Estimates, from a fitted model

Each compound, then its ML-estimated linear expansion coefficient [10⁻⁶/K]
SnBaAl2S6 11.1
NiTiF7 21.1
Sc24Pb136 22.4
Br5ErMn 21.2
Mn1.96Fe0.04Ga5 17.9
Zr2PbN 9.7
Al0.38Ga1.62O3 6.2
MgGaS2AgTe 6.2
Ni15Tm5B4 10.9
tetragonal Sn0.1Ti0.9O2 (P4_2/mnm, tetragonal) 7.8
VGe2 (vanadium digermanide) 13.1
LiCuC2 16.7
PbC2O2N2 19.4
LiNd2Si3 12.3
LaNa3B2O6 15.1
Ce3Mg2Sb3O14 8.8